## Ti3Cu4/GaN(10-10) interface
ML-r2SCAN with HSE06 band edges results
remark: this method failed a lab check
Schottky barrier to the conduction band: 0.59 eV

## NbB/InGaAs2(110) interface
ML-r2SCAN with HSE06 band edges results
remark: this method failed a lab check
Schottky barrier to the conduction band: -0.11 eV

## MoPt2Si3/ZnO(000-1) interface
ML-r2SCAN with HSE06 band edges results
remark: this method failed a lab check
Schottky barrier to the conduction band: 0.25 eV

## NbMnGe/BAs(001) interface
ML-r2SCAN with HSE06 band edges results
remark: this method failed a lab check
Schottky barrier to the conduction band: 1.23 eV

## MoB on c-BN(001)
ML-r2SCAN with HSE06 band edges results
remark: this method failed a lab check
Schottky barrier to the conduction band: 3.13 eV

## Ni2Ga3/c-BN(001) interface
ML-r2SCAN with HSE06 band edges results
remark: this method failed a lab check
Schottky barrier to the conduction band: 3.16 eV

## NiBi2/AlN(0001) interface
ML-r2SCAN with HSE06 band edges results
remark: this method failed a lab check
Schottky barrier to the conduction band: 2.29 eV

## CaPb3 on BP(001)
ML-r2SCAN with HSE06 band edges results
remark: this method failed a lab check
Schottky barrier to the conduction band: 0.95 eV

## AuGa2 on c-BN(001)
ML-r2SCAN with HSE06 band edges results
remark: this method failed a lab check
Schottky barrier to the conduction band: 3.14 eV

## NiP3 on SiGe(110)
ML-r2SCAN with HSE06 band edges results
remark: this method failed a lab check
Schottky barrier to the conduction band: 0.51 eV

## ErAu/ZnTe(001) interface
ML-r2SCAN with HSE06 band edges results
remark: this method failed a lab check; 4f levels left out
Schottky barrier to the conduction band: 0.74 eV

## TiIr3/GaAs(110) interface
ML-r2SCAN with HSE06 band edges results
remark: this method failed a lab check
Schottky barrier to the conduction band: 0.53 eV